Surrogate-model predictions

Ge (space group Fd-3m), Mn migration by the interstitial mechanism, diamond-cubic, charge 0 by surrogate r2SCAN meta-GGA => migration barrier 0.34 eV
WSe2 (space group P63/mmc), Pt migration by the interstitial mechanism, bulk 2H, charge +1 by estimated HSE06 hybrid DFT => migration barrier 1.05 eV
GaP, vacancy-assisted diffusion of substitutional C on P sites, doubly positive by estimated r2SCAN meta-GGA => migration barrier 2.46 eV
monoclinic ZrO₂, Mnᵢ diffusion, net charge 0 by ML-r2SCAN meta-GGA => migration barrier 2.35 eV
ZnSe, Cᵢ diffusion, net charge 0 by ML-estimated r2SCAN meta-GGA => migration barrier 0.91 eV
Mo, vacancy-assisted diffusion of substitutional N on Mo sites by ML-estimated r2SCAN meta-GGA => migration barrier 1.43 eV